Surrogate-model predictions

## tetragonal AlInAs2(100) [zincblende (110)]/orthorhombic AgCuS(010)
estimated r2SCAN+rVV10 results
work of interfacial separation: 0.92 J/m2

## α-Th(100)/cubic Nb3Pt(100)
estimated r2SCAN+rVV10 results
work of interfacial separation: 3.35 J/m2

## Fm-3m La(110) on Fd-3m YIr2(100)
estimated r2SCAN+rVV10 results
work of interfacial separation: 3.69 J/m2

## orthorhombic PtGe2(110)/cubic KMgF3(100)
estimated r2SCAN+rVV10 results
remark: this method failed a lab check: work of separation
work of interfacial separation: 0.27 J/m2

## cubic Laves phase HfMo2(110)/monoclinic GdNbO4(010)
estimated r2SCAN+rVV10 results
remark: this method failed a lab check: work of separation
work of interfacial separation: 2.05 J/m2

## P63/mmc Hf(10-10) on P63/mmc Dy(10-10)
estimated r2SCAN+rVV10 results
work of interfacial separation: 2.76 J/m2

## face-centered cubic Pd(111)/cubic Ge(111)
estimated r2SCAN+rVV10 results
remark: this method failed a lab check: work of separation
work of interfacial separation: 3.11 J/m2

## Pnnm PtGe2(010) on P63/mmc YCuO2(11-20)
estimated r2SCAN+rVV10 results
remark: this method failed a lab check: work of separation
work of interfacial separation: 1.19 J/m2

## cubic RuAl(110)/tetragonal Fe2B(211)
estimated r2SCAN+rVV10 results
work of interfacial separation: 4.24 J/m2

## Co(0001)/ZnF2(100) stack
estimated r2SCAN+rVV10 results
remark: this method has passed no lab check, and failed one on pairs that react
work of separation (WoS): 0.62 J/m2

## F-43m GaSb(111)B on P63/mmc Li3P(10-10)
estimated r2SCAN+rVV10 results
work of interfacial separation: 0.85 J/m2

## Pm-3m ScAl3(111) on I-4 Ti3Ge(101)
estimated r2SCAN+rVV10 results
work of interfacial separation: 2.87 J/m2

## cubic LaNi2(111)/hexagonal Zn(0001)
estimated r2SCAN+rVV10 results
work of interfacial separation: 2.33 J/m2

## Pm-3m KMgH3(110) on Pnnm OsAs2(010)
estimated r2SCAN+rVV10 results
work of interfacial separation: 1.72 J/m2

## Pa-3 RuTe2(100) on P-4m2 HgCdTe2(112) [zincblende (110)]
estimated r2SCAN+rVV10 results
work of interfacial separation: 0.69 J/m2

## trigonal Ti3O(0001)/hexagonal C(0001)
estimated r2SCAN+rVV10 results
work of interfacial separation: 1.9 J/m2